Approximate values from a learned model for possibly hypothetical materials:

At the ML-HSE06 level, interstitial H in PtGeSe (Pca21) (remark: further charges may be stable) shows a (+1/0) level relative to the valence band maximum of 0.83 eV. According to ML-r²SCAN with HSE06 band edges, an O self-interstitial in β′-gadolinium molybdate (remark: further charges may be stable) has a (+1/0) level relative to the valence band maximum of 1.43 eV. At the ML-DD-RSH-CAM level, a P-on-Cd antisite in CdGeP2 (cadmium germanium diphosphide) (I-42d) (remark: further charges may be stable) shows a (+1/0) level relative to the valence band maximum of 0.93 eV. At the ML-HSE06 level, a N substitutional on O in GeLu2O5 (Pnma) (remark: further charges may be stable) shows a (+1/0) level relative to the valence band maximum of 1.57 eV. At the ML-HSE06 level, an In self-interstitial in CrIn3O6 (Ia-3) (remark: further charges may be stable) shows a (+1/0) level relative to the valence band maximum of 2.84 eV. According to ML-DD-RSH-CAM, a La self-interstitial in CaLa2Te4 (I-42d) (remark: further charges may be stable) has a (+1/0) level relative to the valence band maximum of 1.71 eV. At the ML-HSE06 level, a vacant O site in ordered Mg0.2Cd0.8O (I-4m2) (remark: further charges may be stable) shows a (+1/0) level relative to the valence band maximum of 1.49 eV. At the ML-DD-RSH-CAM level, a Si substitutional on Ga in Ag2Ga2SSe3 (C2) (remark: further charges may be stable) shows a (+1/0) level relative to the valence band maximum of 2.12 eV. According to ML-r²SCAN with HSE06 band edges, a La self-interstitial in LaN3Y2 (P61) (remark: further charges may be stable) has a (+1/0) level relative to the valence band maximum of 1.74 eV. At the ML-HSE06 level, a vacant O site in O6SnZr2 (P-31m) (remark: further charges may be stable) shows a (+1/0) level relative to the valence band maximum of 3.04 eV. According to ML-HSE06, a Mg self-interstitial in Cs2Mg3Te4 (Ibam) (remark: further charges may be stable) has a (+1/0) level relative to the valence band maximum of 2.54 eV. At the ML-r²SCAN with HSE06 band edges level, a Ba substitutional on Cs in CsHoK2O8P2 (P-3m1) (remark: further charges may be stable; 4f levels left out) shows a (+1/0) level relative to the valence band maximum of 5.67 eV. At the ML-r²SCAN with HSE06 band edges level, a F-on-Y antisite in F11Hf2Y (Ibam) (remark: further charges may be stable) shows a (+1/0) level relative to the valence band maximum of 1.51 eV. According to ML-r²SCAN with HSE06 band edges, F on S's site in SiS2 (P21/c) (remark: further charges may be stable) has a (+1/0) level relative to the valence band maximum of 1.99 eV. At the ML-HSE06 level, a vacant Cu site in CuLi2O4P (Pmn21) (remark: further charges may be stable) shows a (+1/0) level relative to the valence band maximum of 0.02 eV. At the ML-DD-RSH-CAM level, an As-on-In antisite in Al2As3In (Cc) (remark: further charges may be stable) shows a (+1/0) level relative to the valence band maximum of 1.04 eV. At the ML-DD-RSH-CAM level, a vacant Te site in sulvanite-type copper tantalum telluride (remark: further charges may be stable) shows a (+1/0) level relative to the valence band maximum of 0.63 eV. According to ML-r²SCAN with HSE06 band edges, a vacant Ga site in GaInSr2Te4 (P63mc) (remark: further charges may be stable) has a (+1/0) level relative to the valence band maximum of 0.03 eV. According to ML-HSE06, an interstitial H atom in BaO8TeV2 (P21/c) (remark: further charges may be stable) has a (+1/0) level relative to the valence band maximum of 1.68 eV. According to ML-r²SCAN with HSE06 band edges, a vacant Cd site in Br2CdO2PbSr (Cm) (remark: further charges may be stable) has a (+1/0) level relative to the valence band maximum of 0.77 eV. According to ML-r²SCAN with HSE06 band edges, a Nd substitutional on Mg in MgSiAs2 (magnesium silicon arsenide) (I-42d) (remark: further charges may be stable; 4f levels left out) has a (+1/0) level relative to the valence band maximum of 1.68 eV. According to ML-HSE06, a Cu substitutional on Cd in ordered CdTe0.75S0.25 (Pmn21) (remark: further charges may be stable) has a (+1/0) level relative to the valence band maximum of 0.01 eV. At the ML-r²SCAN with HSE06 band edges level, a Zn-on-Cd antisite in Ca2CdP3Zn2 (P63/mmc) (remark: further charges may be stable) shows a (+1/0) level relative to the valence band maximum of 0.01 eV. According to ML-r²SCAN with HSE06 band edges, a Ru-on-In antisite in HInO8Ru3 (P3m1) (remark: further charges may be stable) has a (+1/0) level relative to the valence band maximum of 0.99 eV.